tantalum gold sulfide (Ta14AuS2) [I4/mmm]; ML-vdW-DF3-opt2; predicted band gap: 0.00 eV
a-P0.51Ga0.28Sn0.21O2.11; ML-r2SCAN meta-GGA (remark: a learned potential made the glass); static dielectric constant ε0: 7.17
Tl2ZrF6 [P213], (110) surface, from the bulk band edges; ML-r2SCAN meta-GGA; valence band maximum below the vacuum level: 7.47 eV
magnesium mercury selenide (Mg20HgSe21) [P1]; ML-HSEsol; ΔEf: -1.35 eV/atom
P63/mmc Er(10-11) on P212121 As2O5(100); ML-r2SCAN+rVV10 with HSE06 band edges (remark: this method failed a lab check; 4f levels left out); barrier height ΦBn: 0.05 eV
Al1 Br1 O1 [P4/nmm]; ML-r2SCAN and r2SCAN+rVV10; electronic part of the relative permittivity (εel): 3.30
titanium indium copper oxide (Ti8In6Cu6O29) [P-1]; ML-r2SCAN+U; predicted band gap: 0.60 eV
LiRa2PO2N2 [Pnma], O and Ra on each other's sites, charge: 0; ML-r2SCAN meta-GGA; formation energy of a close antisite pair: 7.29 eV
interface of Al0.625Ga0.375N with Mg0.375Zn0.625O on a (0001) AlN substrate; ML-HSE06 + SOC (remark: this method failed a lab check); conduction band discontinuity ΔEc (positive if higher in the second layer): -0.70 eV
epsilon-Co [P4132], dilute Te dopant; ML-r2SCAN meta-GGA; heat of solution with respect to the pure elemental solute: 1.16 eV
LaZnAsO [P4/nmm], Al on Zn's site; ML-HSE06 hybrid DFT (remark: further charges may be stable); (+1/0) donor level above the valence band: 1.29 eV
Cu, dilute Co dopant; ML-r2SCAN meta-GGA; heat of solution with respect to the pure elemental solute: 0.53 eV
R-3m Ca2PI(0001) on Pm-3m BaSnO3(100); ML-r2SCAN+rVV10 with HSE06 band edges; valence band discontinuity ΔEv (positive if higher in the film): 0.72 eV
Ag1 Hf2 K3 Na2 Se9 Zr1 [Cmcm]; ML-DD-r2SCANH with spin-orbit coupling; predicted band gap: 1.83 eV
PdAl2 intermetallic [Cmmm], (311)-oriented surface; ML-r2SCAN meta-GGA; work function Φ: 4.44 eV
crystalline MgNb on amorphous Al2O3 with 7 O/nm² between them; ML-r2SCAN meta-GGA (remark: a learned potential made the glass; this method failed a lab check); effective work function: 3.25 eV